Estimated by a model fitted to DFT

With ML-predicted hybrid DFT (HSE06), we obtain for a defect pair of an O monovacancy and a Cd-on-Hf substitution in monoclinic HfO2 (P21/c, #14) (remark: shallow levels aren't counted) a transition level (0/2-) above Ev of 4.2 eV.

Calculations on a defect pair of a vanadium interstitial defect and a Sn-on-Al substitution in alpha-Al2O3 with ML-hybrid DFT (HSE06) (remark: shallow levels aren't counted) yield a double acceptor level (-/2-) above Ev of 7.61 eV.

With estimated hybrid DFT (HSE06), we obtain for a defect pair of a Sb-on-Zr substitution and a N-on-O substitution in ordered Hf0.5Zr0.5O2 (Pc, #7) (ordered arrangement of the alloy atoms) an E_bind (neutral pair from neutral constituents, isolated defects minus complex) of 3.18 eV.

With ML-estimated hybrid DFT (HSE06), we obtain for a defect pair of a Ga-on-O substitution and an As-on-Sc substitution in cubic Sc2O3 an E_bind ((As_{Sc}–Ga_{O})[3+] from As_{Sc}[2+] + Ga_{O}[+], isolated defects minus complex) of 1.96 eV.